## HfOsRe in I4mm, (102) surface plane
ML-r²SCAN results
surface energy: 2.82 J/m²